Note: every value here is a machine-learned estimate of the named method's result; none was calculated or measured. Some random noise has been added.

The estimated r²SCAN number for the segregation energy (minimum dopant energy over interface sites minus its energy within the semiconductor) of ScGe on Si(001) with a substitutional Se atom at the interface (remark: an idealized interface) is -4.03 eV.
The estimated r²SCAN prediction for the dopant segregation energy of Se substituting for Si at the Si(110) face beneath a layer of Ni3B (remark: an idealized interface) is about -1.9 eV.
For the segregation energy (best interface site versus semiconductor bulk, negative values favour pile-up) for an interstitial Au atom placed at the ZrSi (FeB type)-on-Si(110) interface (remark: an idealized interface), the estimated r²SCAN value is about -2.8 eV.
Question: For Au(001) on baddeleyite-type HfO2(-111) with O at 1/2 monolayer coverage between them (remark: this method failed a lab check: a work of adhesion's change between two substrates), what is the interfacial work of separation in estimated r2SCAN+rVV10? Answer: 1.2 J/m2.
The entry for a defect pair in monolayer WS2 with the P-on-S substitution next to an extra Nb atom on the monolayer records the estimated HSE association energy (energy released on pairing, with all species neutral) as 1.9 eV.
Checked the estimated HSE binding energy of the added interstitial for the defect in Si-I made by adding an extra Fe atom between lattice sites to the dopant-decorated vacancy In2V (remark: all defects neutral) and got 1.8 eV.
Note on Pt(001) bonded to NaTaO3(120) with H at a coverage of 0.80 ML in between (remark: not checked against measurements): relaxed separation work (lower of the values for leaving the impurity on the film or on the substrate) with estimated r²SCAN is 0.08 J/m2.
Result for an extra Nb atom between lattice sites trapped by the Be2V complex in diamond-cubic Ge (Fd-3m), estimated HSE level, trap binding energy (last interstitial only, all species neutral, positive if trapped): 3.1 eV.
In estimated HSE, the E_b (positive if bound) for neutral pair from neutral constituents associated with a complex of substitutional ruthenium and substitutional molybdenum (Ru(Si)–Mo(Si)) in silicon is 0.9 eV.
Evaluating the work of separation (relaxed, with the impurity staying on whichever surface gives the lower energy) for an interface holding an amount of B equivalent to 0.88 ML between Pt(111) and Ta3N5(110) (remark: not checked against measurements) with estimated r²SCAN gives 1.74 J/m2.
The entry for a complex of a P dopant on a Ge site and a Cr dopant on a Si site in zinc-blende Si0.5Ge0.5 (atomically ordered alloy) records the estimated HSE binding energy (positive if they attract) (between neutral defects) as 1.7 eV.
Within the estimated HSE approximation, the binding energy (positive if they attract) (between neutral defects) for Zn-site Pt adjacent to Zn-site Ag (Pt_Zn–Ag_Zn) in InGaZnO4 (P2/m, modeled as an ordered alloy) takes the value 2.5 eV.
